Q: What does ML-HSE06+D3 give for CsAg [I41md]?
A: The ε<sub>inf</sub> is 5.99.

Task: estimate the ML-r²SCAN result for the (10-10) surface of YPd<sub>3</sub>Zn<sub>2</sub> [#191].
Answer: work function 3.65 eV

Q: What does ML-r²SCAN give for Ca<sub>2</sub>PdAl<sub>4</sub>Ag<sub>3</sub> [#115]?
A: The estimated E<sub>g</sub> is 0.00 eV.

Task: estimate the ML model of a dielectric-dependent hybrid + SOC result for YScO3/SrTiO3 on GdScO3(001) (remark: this method failed a lab check).
Answer: ΔE<sub>c</sub> (SrTiO<sub>3</sub> relative to YScO<sub>3</sub>) -2.96 eV

Task: estimate the ML-HSE06 result for Ga<sub>8</sub>Te<sub>7</sub>As<sub>8</sub>Se<sub>24</sub>S [#115].
Answer: estimated E<sub>g</sub> 1.51 eV

Q: What does ML-HSE06 give for La<sub>5</sub>AgTe<sub>4</sub> [#71]?
A: The estimated E<sub>g</sub> is 0.00 eV.

Q: What does ML-r²SCAN give for the (001) surface of PrRuSn<sub>2</sub> [#63]?
A: The work function is 4.09 eV.

Q: What does ML-r²SCAN give for Li2EuSiO4 [P3121]?
A: The average electron effective mass is 0.58 m_0.